ML-r²SCAN with HSE06's shift gives amorphous Se-Sb-Ga (20 at.% Sb and 5 at.% Ga, balance Se) (remark: a learned potential made the glass; this method failed a lab check) an estimated Tauc gap of 1.23 eV.

ML-r²SCAN+U gives the NiPdO3(01-12) surface [R-3, rhombohedral] (from the bulk band edges) an ionization potential of 6.47 eV.

ML-DFT (r2SCAN) predicts that MgHgS2 [P-4m2, tetragonal] (calculated at 300 K) has an isotopically pure lattice thermal conductivity of 2.24 W/(m K).

ML-DFT (r2SCAN) predicts that the (11-20) surface of ZnGa4Sb4S [R3m] has an adsorption energy of COOH by r2SCAN of -0.33 eV.